Machine-learning estimates, not calculations

[surrogate r2SCAN+rVV10] orthorhombic AuSn4(010) covered by fcc Cu(100): ideal work of separation (W_sep) = 2 J m⁻²
[surrogate r2SCAN+rVV10] cubic SrPd2(100) covered by B2 TbMg(100): ideal work of separation (W_sep) = 3 J m⁻²
[surrogate r2SCAN+rVV10] cubic SrSe(100) covered by cubic RbCaF3(100): ideal work of separation (W_sep) = 0.8 J m⁻²
[surrogate r2SCAN+rVV10] rhombohedral NaYS2(10-14) covered by bcc W(110) (remark: this method failed a lab check: work of separation): ideal work of separation (W_sep) = 1.3 J m⁻²
[surrogate r2SCAN+rVV10] Fm-3m Pt(110) on P-3m1 Pr2O2S(01-11) (remark: this method failed a lab check: work of separation): ideal work of separation (W_sep) = 1.8 J m⁻²
[surrogate r2SCAN+rVV10] orthorhombic Ir2Si(100) covered by hexagonal Zr(0001): ideal work of separation (W_sep) = 5.8 J m⁻²
[surrogate r2SCAN+rVV10] cubic LuNiSb(110) covered by cubic BaZrO3(100): ideal work of separation (W_sep) = 1.7 J m⁻²
[surrogate r2SCAN+rVV10] cubic MgSe(100) covered by trigonal BaMg2As2(0001): ideal work of separation (W_sep) = 0.7 J m⁻²
[surrogate r2SCAN+rVV10] hexagonal LaBr3(11-20) covered by CaCu5-type ThIr5(0001) (remark: this method failed a lab check: work of separation): ideal work of separation (W_sep) = 0.8 J m⁻²
[surrogate r2SCAN+rVV10] Fm-3m LaSe(100) on R3m NiS(11-20): ideal work of separation (W_sep) = 2 J m⁻²
[surrogate r2SCAN+rVV10] L10 NbIr(101) covered by α-V2C(111): ideal work of separation (W_sep) = 4.4 J m⁻²
[surrogate r2SCAN+rVV10] rhombohedral AlF3(10-11) covered by cubic Ir(111) (remark: this method failed a lab check: work of separation): ideal work of separation (W_sep) = 0.6 J m⁻²
[surrogate r2SCAN+rVV10] monoclinic Nb2O5(001) covered by hexagonal AlN(10-10): ideal work of separation (W_sep) = 1.1 J m⁻²
[surrogate r2SCAN+rVV10] Pm-3m AuZn(110) on P-3m1 ZrTe2(0001): ideal work of separation (W_sep) = 0.6 J m⁻²
[surrogate r2SCAN+rVV10] β′-NbRu(110) covered by tetragonal TaO2(110): ideal work of separation (W_sep) = 2.8 J m⁻²
[surrogate r2SCAN+rVV10] Fm-3m Ag(111) on Fm-3m TbAs(100): ideal work of separation (W_sep) = 1.3 J m⁻²